A fitted model's guesses for known or invented materials.

Crystal  Space group  Case  Theory  Remark  Result
Mg2AgAl  Fm-3m  -  ML-DFT-r2SCAN  -  estimated E_gap 0.00 eV
tetragonal SrMg₃Sn₂ intermetallic  P4/mmm, #123  -  ML-DFT-r2SCAN  without LO-TO splitting  highest-frequency Γ mode without LO–TO splitting 252 cm-1
tetragonal CaZrV₂O₈ (calcium zirconium vanadium oxide)  I4̄m2, #119  Nb atom occupying a Zr lattice site  ML-r2SCAN with HSE06 band edges  further charges may be stable  (0/-1) level relative to the valence band maximum 4.02 eV
YNbO₄(010) (C2/c) on AlGa₃N₄(010) (Cm) [wurtzite (11-20)]  -  -  ML-r2SCAN+rVV10 with HSE06 band edges  -  Ev(YNbO₄) - Ev(AlGa₃N₄) -1.71 eV